Estimates for ideal, clean interfaces

According to surrogate r2SCAN+rVV10, PtIn2(111) grown on Tc(10-10) has an interfacial work of separation of 2.76 J/m2.